ML-r2SCAN meta-GGA predicts that Ni30OsSi9 [C2/m] has a magnitude of the spin polarization at the Fermi level of 31 %.